{"formula": "film of Al(001) on Mo2N(100)", "xc": "ML-r2SCAN+rVV10", "remark": "this method failed a lab check", "work of interfacial separation per unit area [J/m^2]": 2.97}
{"formula": "film of Be(0001) on NbN(001)", "xc": "ML-r2SCAN+rVV10", "remark": "this method failed a lab check", "work of interfacial separation per unit area [J/m^2]": 2.13}
{"formula": "Y(0001) on ZnAl2O4(001) (spinel structure)", "xc": "ML-r2SCAN+rVV10", "remark": "this method failed a lab check", "work of interfacial separation per unit area [J/m^2]": 2.14}
{"formula": "film of Cu(111) on Pd2Si(0001)", "xc": "ML-r2SCAN+rVV10", "remark": "this method failed a lab check", "work of interfacial separation per unit area [J/m^2]": 2.93}
{"formula": "film of Pt(111) on MoN-terminated MoN(11−20)", "xc": "ML-r2SCAN+rVV10", "remark": "this method failed a lab check", "work of interfacial separation per unit area [J/m^2]": 3.78}
{"formula": "film of Au(111) on Si-terminated Ti3SiC2(0001)", "xc": "ML-r2SCAN+rVV10", "remark": "this method failed a lab check", "work of interfacial separation per unit area [J/m^2]": 2.61}
{"formula": "Os(0001) on Si-ended Ti3SiC2(0001) (312 MAX structure)", "xc": "ML-r2SCAN+rVV10", "remark": "this method failed a lab check", "work of interfacial separation per unit area [J/m^2]": 4.66}
{"formula": "Li(110) on KBr(001) (rock salt structure)", "xc": "ML-r2SCAN+rVV10", "remark": "this method failed a lab check", "work of interfacial separation per unit area [J/m^2]": 0.23}
{"formula": "film of AgMg(110) on LaB6(111)", "xc": "ML-r2SCAN+rVV10", "remark": "this method failed a lab check", "work of interfacial separation per unit area [J/m^2]": 1.37}
{"formula": "film of Rh(111) on corundum-type Al2O3(0001)", "xc": "ML-r2SCAN+rVV10", "remark": "this method failed a lab check", "work of interfacial separation per unit area [J/m^2]": 1.30}
{"formula": "Tl(0001) on V-ended V3Si(001) (A15 structure)", "xc": "ML-r2SCAN+rVV10", "remark": "this method failed a lab check", "work of interfacial separation per unit area [J/m^2]": 1.88}
{"formula": "Pt(111) on Li3PO4(110) (lithiophosphate structure)", "xc": "ML-r2SCAN+rVV10", "remark": "this method failed a lab check", "work of interfacial separation per unit area [J/m^2]": 0.65}
{"formula": "Rh(111) on KCl(110) (rock salt structure)", "xc": "ML-r2SCAN+rVV10", "remark": "this method failed a lab check", "work of interfacial separation per unit area [J/m^2]": 0.58}
{"formula": "V(110) on Mo-ended SrMoO3(001) (cubic perovskite structure)", "xc": "ML-r2SCAN+rVV10", "remark": "this method failed a lab check", "work of interfacial separation per unit area [J/m^2]": 3.76}
{"formula": "film of Al(001) on VC(110)", "xc": "ML-r2SCAN+rVV10", "remark": "this method failed a lab check", "work of interfacial separation per unit area [J/m^2]": 3.80}
{"formula": "film of Ni(111) on BaWO4(101)", "xc": "ML-r2SCAN+rVV10", "remark": "this method failed a lab check", "work of interfacial separation per unit area [J/m^2]": 0.63}
{"formula": "film of Ga(010) on Hf-terminated HfB2(0001)", "xc": "ML-r2SCAN+rVV10", "remark": "this method failed a lab check", "work of interfacial separation per unit area [J/m^2]": 3.58}
{"formula": "film of In(101) on Ta3N5(011)", "xc": "ML-r2SCAN+rVV10", "remark": "this method failed a lab check", "work of interfacial separation per unit area [J/m^2]": 0.82}
{"formula": "film of Pb(001) on LiAlO2(100)", "xc": "ML-r2SCAN+rVV10", "remark": "this method failed a lab check", "work of interfacial separation per unit area [J/m^2]": 0.29}
{"formula": "film of Ta(110) on YVO4(110)", "xc": "ML-r2SCAN+rVV10", "remark": "this method failed a lab check", "work of interfacial separation per unit area [J/m^2]": 2.11}
{"formula": "film of Fe(110) on LaScO3(100)", "xc": "ML-r2SCAN+rVV10", "remark": "this method failed a lab check", "work of interfacial separation per unit area [J/m^2]": 1.80}
{"formula": "film of Pd(111) on rutile-type TiO2(100)", "xc": "ML-r2SCAN+rVV10", "remark": "this method failed a lab check", "work of interfacial separation per unit area [J/m^2]": 0.79}
{"formula": "film of Pd(111) on GaN(10−10)", "xc": "ML-r2SCAN+rVV10", "remark": "this method failed a lab check", "work of interfacial separation per unit area [J/m^2]": 2.38}
{"formula": "film of Pd(001) on Ta-terminated tungsten carbide-type TaN(10−11)", "xc": "ML-r2SCAN+rVV10", "remark": "this method failed a lab check", "work of interfacial separation per unit area [J/m^2]": 5.10}
{"formula": "film of CoAl(110) on Re-terminated ReB2(0001)", "xc": "ML-r2SCAN+rVV10", "remark": "this method failed a lab check", "work of interfacial separation per unit area [J/m^2]": 4.78}
{"formula": "film of Cu(111) on LiTaO3(10−10)", "xc": "ML-r2SCAN+rVV10", "remark": "this method failed a lab check", "work of interfacial separation per unit area [J/m^2]": 0.88}
{"formula": "film of Ca(111) on WSi2(101)", "xc": "ML-r2SCAN+rVV10", "remark": "this method failed a lab check", "work of interfacial separation per unit area [J/m^2]": 2.51}
{"formula": "Pd(001) on VB(111) (CrB structure)", "xc": "ML-r2SCAN+rVV10", "remark": "this method failed a lab check", "work of interfacial separation per unit area [J/m^2]": 4.58}
{"formula": "film of Co(0001) on Ta2O5(111)", "xc": "ML-r2SCAN+rVV10", "remark": "this method failed a lab check", "work of interfacial separation per unit area [J/m^2]": 1.26}
{"formula": "film of CuZn(110) on Nb2C(01−11)", "xc": "ML-r2SCAN+rVV10", "remark": "this method failed a lab check", "work of interfacial separation per unit area [J/m^2]": 3.02}
{"formula": "RuAl(110) on Nb2O5(110) (B-type pentoxide structure)", "xc": "ML-r2SCAN+rVV10", "remark": "this method failed a lab check", "work of interfacial separation per unit area [J/m^2]": 1.33}
{"formula": "Au(111) on BaWO4(101) (scheelite structure)", "xc": "ML-r2SCAN+rVV10", "remark": "this method failed a lab check", "work of interfacial separation per unit area [J/m^2]": 0.45}